Estimates, from a fitted model

For each compound: ML-estimated band gap [eV]; ML-estimated thermal conductivity k [W m⁻¹ K⁻¹]; ML-estimated volume per atom [Å³/atom]
Cu₁.₇Ag₀.₃ZnSnSe₄ 1.00 2.14 23.4
ZnSe0.8O0.2 2.30 3.89 20.3
CsYTe₂ 2.46 1.36 38.8
Rb₅K₆(BO₂)₁₁ 5.81 1.79 14.96
CeGdS3 (Pnma) 1.31 1.20 23.3
Al1.96Be3O18Si6W0.04 7.81 9.6 11.76
AgEuAsS₃ 1.86 0.71 22.9
Li₀.₂Cs₀.₈F 9.46 0.57 23.2
Ba3Gd2(AsS4)4 2.57 0.92 25.7
K₂ZrTeO₆ 3.66 6.4 13.11
CeMg₂H₇Pd 1.37 2.95 10.25
Ba₄BPb₃O₁₂ 2.02 1.52 15.63
Ge₀.₅₉Sn₀.₄₁S (Pnma) 1.38 1.04 22.4
SnAgAsS4 1.83 0.62 22.6
Na₂Ga₂SnTe₆ 1.10 0.70 32.6
Na₀.₆Si₀.₁₆Sn₁.₈₄As₂ (R-3m) 0.90 2.38 26.6
Rb₂SnS₄Au₂ 2.80 0.72 28.3
Hf3NaRb3Te8 1.07 0.51 34.9
Nd₄LuBiSe₉ 0.90 0.57 25.7
Ge₀.₁₆Mn₀.₈₄S 2.21 1.67 19.06
Na2SiS3 3.76 1.56 22.7
Li₄P₂Hg 1.43 2.62 17.46
Cd₀.₂₇Be₀.₇₃Te 2.70 6.4 24.8
Sr₀.₃₅Te₀.₁Pb₀.₆₅S₀.₉ 1.45 0.62 27.5